Ni3RuGa4 in #146 was studied in ML-DFT (r2SCAN), where its reflectance at 633 nm equals 52.8 %.
BaSiAl in C2/m was studied in ML-DFT (r2SCAN), where its reflectance at 633 nm equals 39.8 %.
Y4Mg2CuRu5 in #5 was studied in ML-DFT (r2SCAN), where its reflectance at 633 nm equals 58.4 %.
Ca2Y3Cu in #69 was studied in ML-DFT (r2SCAN), where its reflectance at 633 nm equals 61.2 %.
Within ML-DFT (r2SCAN), La2Cu2Mg3 in #63 is found to have a reflectance at 633 nm of 67.2 %.
Within ML-DFT (r2SCAN), LaAuSc2Al in #44 is found to have a reflectance at 633 nm of 56.7 %.
Within ML-DFT (r2SCAN), Zn4CdGa in #216 is found to have a reflectance at 633 nm of 90.7 %.
Within ML-DFT (r2SCAN), CsPt2P2 in #139 is found to have a reflectance at 633 nm of 36.8 %.
Within ML-DFT (r2SCAN), Y2Pt7Al12 in #174 is found to have a reflectance at 633 nm of 54.9 %.
Ti9Cu in #65 was studied in ML-DFT (r2SCAN), where its reflectance at 633 nm equals 57.3 %.
Nb5Bi3S in #193 was studied in ML-DFT (r2SCAN), where its reflectance at 633 nm equals 55.1 %.
Within ML-DFT (r2SCAN), TiMnBiIr in #119 is found to have a reflectance at 633 nm of 53.7 %.
Ca5La2Y4Se11 in P-4m2 was studied in ML-DFT (r2SCAN), where its reflectance at 633 nm equals 14.5 %.
Within ML-DFT (r2SCAN), Sc4CN3 in #221 is found to have a reflectance at 633 nm of 25.4 %.
Within ML-DFT (r2SCAN), MgIrPdZn in #47 is found to have a reflectance at 633 nm of 57.7 %.
Within ML-DFT (r2SCAN), MgSr4Ni5 in #123 is found to have a reflectance at 633 nm of 54.9 %.